Machine-learning estimates, not calculations

Q: What does ML-predicted r2SCAN+rVV10 give for P-6m2 TaN(10-10) on P63mc CdBr2(0001) [4H polytype] (remark: this method failed a lab check: work of separation)?
A: The separation work is 0.22 J/m².

Q: What does ML-predicted r2SCAN+rVV10 give for hexagonal SrPd5(10-10) covered by cubic TaIr3(100)?
A: The separation work is 4.55 J/m².

Task: estimate the ML-predicted r2SCAN+rVV10 result for I4/m Nb21S8(100) on I4/mmm Sr4As2O(001) (remark: this method failed a lab check: work of separation).
Answer: separation work 1.14 J/m²

Task: estimate the ML-predicted r2SCAN+rVV10 result for P-3m1 HfSe2(0001) on C2/m Y2Si2O7(110).
Answer: separation work 0.4 J/m²

Task: estimate the ML-predicted r2SCAN+rVV10 result for Pm-3m YbIn(100) on Fm-3m ZrN(100).
Answer: separation work 1.71 J/m²

Task: estimate the ML-predicted r2SCAN+rVV10 result for tetragonal FePt(100) covered by cubic Fe4N(100).
Answer: separation work 5.35 J/m²

Q: What does ML-predicted r2SCAN+rVV10 give for hexagonal Ru(0001) covered by orthorhombic BaAg2(011)?
A: The separation work is 2.21 J/m².

Task: estimate the ML-predicted r2SCAN+rVV10 result for Fm-3m LaH2(110) on Fm-3m Mg2Sn(110) (remark: this method failed a lab check: work of separation).
Answer: separation work 1.22 J/m²

Task: estimate the ML-predicted r2SCAN+rVV10 result for monoclinic ScNbO4(110) covered by monoclinic Cu2GeS3(010).
Answer: separation work 0.92 J/m²

Task: estimate the ML-predicted r2SCAN+rVV10 result for TiO2(112) (I4_1/amd) covered by trigonal SiTe2(01-11) (remark: this method failed a lab check: work of separation).
Answer: separation work 0.52 J/m²

Task: estimate the ML-predicted r2SCAN+rVV10 result for cubic TiTc(100) covered by hexagonal TaGe2(0001).
Answer: separation work 4.6 J/m²

Q: What does ML-predicted r2SCAN+rVV10 give for tetragonal TaNi2(001) covered by cubic YH2(110)?
A: The separation work is 2.54 J/m².

Task: estimate the ML-predicted r2SCAN+rVV10 result for Pnna GeAsSe(001) on F-43m ScNiSb(110).
Answer: separation work 0.93 J/m²

Task: estimate the ML-predicted r2SCAN+rVV10 result for I4/mcm BaTe2(112) on P4mm BaTiO3(110).
Answer: separation work 0.96 J/m²

Task: estimate the ML-predicted r2SCAN+rVV10 result for P4/mmm NbRu(101) on Pbca ZnAs(010) (remark: this method failed a lab check: work of separation).
Answer: separation work 2.66 J/m²

Task: estimate the ML-predicted r2SCAN+rVV10 result for cubic Au(111) covered by tetragonal NbGa3(112).
Answer: separation work 2.4 J/m²

Q: What does ML-predicted r2SCAN+rVV10 give for hexagonal V2AlC(0001) covered by orthorhombic Cu3Al(021)?
A: The separation work is 4.25 J/m².

Task: estimate the ML-predicted r2SCAN+rVV10 result for tetragonal NbAs(001) covered by monoclinic CuAl(11-2).
Answer: separation work 3.64 J/m²

Task: estimate the ML-predicted r2SCAN+rVV10 result for Pm-3m TiIr3(111) on Pnnm OsAs2(010) (remark: this method failed a lab check: work of separation).
Answer: separation work 3.32 J/m²

Task: estimate the ML-predicted r2SCAN+rVV10 result for P21/c NdS2(100) on Amm2 BaTiO3(100).
Answer: separation work 1.71 J/m²

Q: What does ML-predicted r2SCAN+rVV10 give for Pm-3m BaMoO3(100) on Pnma LaYO3(100) (remark: this method failed a lab check: work of separation)?
A: The separation work is 1.51 J/m².

Q: What does ML-predicted r2SCAN+rVV10 give for cubic Fe(100) covered by tetragonal FePt(001)?
A: The separation work is 4.38 J/m².

Task: estimate the ML-predicted r2SCAN+rVV10 result for hexagonal Be(0001) covered by hexagonal AlB2(0001).
Answer: separation work 2.75 J/m²

Q: What does ML-predicted r2SCAN+rVV10 give for rhombohedral SmSI(0001) covered by cubic ZrN(100) (remark: this method failed a lab check: work of separation)?
A: The separation work is 0.63 J/m².

Task: estimate the ML-predicted r2SCAN+rVV10 result for P42/mnm MoO2(001) on P63/m Nb3Se4(11-20).
Answer: separation work 1.08 J/m²

Q: What does ML-predicted r2SCAN+rVV10 give for orthorhombic Cu2SnTe3(121) covered by hexagonal Ru(0001)?
A: The separation work is 2.56 J/m².

Task: estimate the ML-predicted r2SCAN+rVV10 result for cubic Cs2PtCl6(111) covered by hexagonal ThNi2(0001) (remark: this method failed a lab check: work of separation).
Answer: separation work 2.03 J/m²

Q: What does ML-predicted r2SCAN+rVV10 give for cubic CoSi2(111) covered by cubic LaPt2(111)?
A: The separation work is 2.85 J/m².

Q: What does ML-predicted r2SCAN+rVV10 give for cubic KMgF3(100) covered by hexagonal Pt2Si3(10-10) (remark: this method failed a lab check: work of separation)?
A: The separation work is 0.6 J/m².

Q: What does ML-predicted r2SCAN+rVV10 give for tetragonal SmSF(001) covered by orthorhombic FeAl3Si2(001) (remark: this method failed a lab check: work of separation)?
A: The separation work is 1.43 J/m².

Task: estimate the ML-predicted r2SCAN+rVV10 result for Fm-3m Pb(100) on Pnnm CuSe2(101).
Answer: separation work 0.72 J/m²

Task: estimate the ML-predicted r2SCAN+rVV10 result for tetragonal TiH2(101) covered by hexagonal C(0001).
Answer: separation work 0.54 J/m²